Within ML-r2SCAN+rVV10, non-crystalline Ge0.4Sb0.32As0.28 (remark: a learned potential made the glass) is found to have an energy of formation ΔEf of 0.14 eV per atom.

Within ML-r2SCAN+rVV10 with HSE06 band edges, tetragonal PbTiO3(210)/thortveitite-type In2Si2O7(110) is found to have a valence band offset of PbTiO3 with respect to In2Si2O7 of 2.14 eV.

the As(0001)–single-layer ZrSe2 interface was studied in ML-r2SCAN+rVV10, where its work of separation without relaxation equals 0.30 J m⁻².

monoclinic Hg2Ru3O8 (mercury ruthenium oxide) [C2/m] was studied in ML-r2SCAN, quasi-harmonic to first order, where its αV/3 at 300 K (r2SCAN) equals 6.3 ×10⁻⁶ K⁻¹.

Within ML-r2SCAN, the (110) surface of Gd5Bi3O12 [Im-3m] (from the bulk band edges) is found to have an ionization potential (IP) of 4.42 eV.

Within ML-r2SCAN, a dilute solid solution of hafnium in hexagonal Pd [P6_3/mmc] is found to have a solution energy relative to the elemental solute of -3.67 eV.

Within ML-r2SCAN+rVV10 with HSE06 band edges, orthorhombic SrN6(001)/cubic SiGe(110) is found to have a valence band offset of SrN6 with respect to SiGe of -2.92 eV.

non-crystalline Si0.6Sc0.4O1.8 was studied in ML-r2SCAN (remark: a learned potential made the glass), where its per-atom formation energy equals -3.19 eV per atom.

I4/mcm TiSb2(112) on I-42d CuBS2(101) was studied in ML-r2SCAN+rVV10 with HSE06 band edges (remark: this method failed a lab check), where its n-type SBH equals 1.62 eV.

NiSn3(PO4)4 [Pm] was studied in ML-r2SCAN+U, where its modulus of rigidity (G) equals 37.1 GPa.

Within ML-r2SCAN, the (301) surface of orthorhombic Cu3Pd2PtO6 (copper palladium platinum oxide) [Pmna] (from the bulk band edges) is found to have an ionization potential (IP) of 5.34 eV.

trigonal Br3ClH2Y2 [P3m1] was studied in ML-HSE06, where its estimated electronic band gap equals 4.80 eV.

Within ML-r2SCAN, orthorhombic Ca5GeP2 [P2_12_12_1] (temperature: 300) is found to have a mean κ_lat at 300 K with no phonon–isotope scattering (r2SCAN phonon BTE) of 1.58 W m-1 K-1.

non-crystalline Hf0.83Zr0.12Si0.05Ox was studied in ML-r2SCAN+rVV10 (remark: a learned potential made the glass), where its E-modulus equals 146 GPa.

Within ML-r2SCAN+U, MgRu2O4 [I41/a] is found to have an average linear thermal expansivity at T = 300 K of 4.6 ×10⁻⁶ K⁻¹.

tetragonal Al4H13RbRh2 [I4mm] was studied in ML-r2SCAN, where its effective mass of electrons equals 0.74 m_0.

Within ML-r2SCAN, trigonal NaCaAlF6 (sodium calcium aluminum fluoride) [P-31c] is found to have an effective mass of electrons of 0.58 m_0.

Within ML-HSE06, hexagonal Bi4OSe3 [P6_3mc] is found to have a high-frequency relative permittivity of 14.6.

Within ML-r2SCAN+rVV10, non-crystalline Te0.57Ge0.22Se0.21 (remark: a learned potential made the glass) is found to have a density (d) of 5.11 g/cm3.

The (111) surface of CrRh4Zn3 [Pmmm] was studied in ML-r2SCAN, where its r²SCAN ΔE_ads(O) equals -0.58 eV.

the Sn(101)–single-layer SnSe interface was studied in ML-r2SCAN+rVV10 with HSE06 band edges (remark: this method failed a lab check), where its n-type SBH equals 0.74 eV.

Within ML-r2SCAN+rVV10, monoclinic C2H4BrN3 [P2_1/c] is found to have a bulk modulus B of 15.7 GPa.

Within ML-r2SCAN+rVV10, the (01-18) surface of rhombohedral Mg4S3Te [R-3m] is found to have an ionization potential (IP) of 4.32 eV.

Within ML-r2SCAN, the (100) surface of orthorhombic MnO5S [Pnna] is found to have an ionization potential (IP) of 8.12 eV.

Within ML-r2SCAN, the H impurity in Ni at T = 900 K is found to have a free energy change per solute atom on segregation from the bulk to grain boundaries of -0.26 eV.

Al/Ir site exchange in hexagonal intermetallic Al5Ir2Os [P-6m2] (charge: 0) was studied in ML-r2SCAN, where its formation energy of a close antisite pair equals 1.61 eV.

Within ML-r2SCAN, non-crystalline silicon magnesium oxynitride (Si0.9Mg0.1O1.655N0.164) (remark: a learned potential made the glass) is found to have a per-atom formation energy of -2.70 eV per atom.

Within an ML model of a dielectric-dependent hybrid+SOC, the NaTaxSb1−xO3 (x = 0.5)–AgSbO3 heterointerface grown on La0.5Y0.5Al0.5Sc0.5O3(001) (remark: this method failed a lab check) is found to have a valence band offset of NaTa0.5Sb0.5O3 with respect to AgSbO3 of -1.35 eV.

monoclinic Bi12TiO20 (bismuth titanium oxide) [P2_1/m] was studied in ML-r2SCAN, where its estimated electronic band gap equals 2.65 eV.

Within ML-r2SCAN, non-crystalline Si0.4La0.27Mg0.19Sc0.14O1.6 (remark: a learned potential made the glass) is found to have an estimated band gap including tail states of 4.43 eV.

Zr3MnN [Cmcm] was studied in ML-r2SCAN+rVV10, quasi-harmonic to first order, where its αV/3 at 300 K (r2SCAN) equals 7.9 ×10⁻⁶ K⁻¹.

Within ML-r2SCAN, K3CeF7 [P4/mbm] is found to have a modulus of rigidity (G) of 15.8 GPa.